Machine-learning estimates, not calculations

With ML-predicted r2SCAN, we obtain for interstitially diffusing W [+3] in α-Al2O3 a migration barrier of 3.56 eV. With estimated r2SCAN, we obtain for Al substituting Si and migrating via a Si vacancy in C54 TiSi2 a migration barrier of 1.04 eV. With surrogate HSE06, we obtain for Cu atom at an interstitial site, q = -1 in diamond a migration barrier of 2.47 eV. With estimated r2SCAN, we obtain for C_i with charge +2 in quartz-type GeO2 a hopping barrier for long-range diffusion of 1.29 eV. Calculations on W(i) carrying total charge +1 in Cu2O (cuprite) with ML-estimated HSE06 yield a migration barrier of 0.96 eV. Calculations on the C_W–V_W complex in bcc W with surrogate r2SCAN yield a migration energy of 1.88 eV. With ML-estimated r2SCAN, we obtain for interstitial Pt, q = 0 in LiTaO3 (rhombohedral) a migration barrier of 1.25 eV. With surrogate HSE06, we obtain for Pd_i in the +2 charge state in AlN (wurtzite) an activation energy for migration of 1.55 eV. Calculations on mobile interstitial Pt in charge state +2 in Sc2O3 (bixbyite) with surrogate r2SCAN yield a migration barrier of 1.88 eV. With ML-estimated r2SCAN, we obtain for Ru_i carrying total charge +4 in 4H-SiC an activation energy for migration of 3.06 eV. With ML-r2SCAN, we obtain for Bi interstitial in the +1 charge state in TiO2 in P42/mnm (rutile) an activation energy for migration of 1.25 eV. Calculations on Sb on the Zn site paired with a Zn vacancy carrying total charge +1 in ZnSe in F-43m (zinc-blende) with ML-r2SCAN yield a hopping barrier for long-range diffusion of 1.81 eV. Calculations on Se_Zr bound to a nearest-neighbour Zr vacancy in ZrN (rock-salt) with ML-r2SCAN yield a migration energy of 4.07 eV. Calculations on the Ga_Ge–V_Ge complex in charge state +1 in Ge in Fd-3m (diamond-cubic) with estimated HSE06 yield a long-range migration barrier of 1.1 eV. With ML-r2SCAN, we obtain for diffusing Zn interstitials, q = +2 in ZrO2 in P21/c (monoclinic) an activation energy for migration of 2.16 eV. Calculations on interstitial Te diffusion in HfZrO4 in Pc (ordered ferroelectric, charge -2) with ML-HSE06 yield a migration enthalpy of 1.09 eV. With estimated r2SCAN, we obtain for N migration by the interstitial mechanism in YOF in R-3m (rhombohedral, charge +3) a kinetic barrier to long-range diffusion of 1.3 eV. Calculations on Lu migration by the vacancy mechanism in Si in Fd-3m (diamond-cubic, on Si's site, paired with a vacancy of Si, charge -2) with ML-estimated r2SCAN yield a migration barrier of 2.36 eV. Calculations on Ru interstitial carrying total charge +1 in GaN (wurtzite) with ML-estimated r2SCAN yield a rate-limiting migration barrier of 1.23 eV. With ML-predicted r2SCAN, we obtain for interstitially diffusing Fe [0] in monoclinic HfO2 an energy barrier for diffusion (excluding formation) of 2.33 eV. With estimated HSE06, we obtain for the interstitial As atom [+1] in In2O3 in Ia-3 (bixbyite) a diffusion barrier of 1.23 eV. With ML-predicted r2SCAN, we obtain for the La_Ga–V_Ga complex carrying total charge -1 in GaSb (zinc-blende) a migration energy of 2.17 eV. With estimated r2SCAN, we obtain for the Se_O–V_O complex in charge state 0 in Ga2O3 in C2/m (β-phase) a migration barrier of 3.53 eV. With ML-predicted HSE06, we obtain for interstitially diffusing Si in the 0 charge state in AlAs in F-43m (zinc-blende) a migration barrier of 1 eV. With estimated r2SCAN, we obtain for the Ga interstitial [-1] in SiO2 in P3221 (α-quartz) a hopping barrier for long-range diffusion of 0.7 eV. Calculations on Fe atom at an interstitial site carrying total charge +3 in GaAs in F-43m (zinc-blende) with estimated r2SCAN yield a rate-limiting migration barrier of 0.88 eV.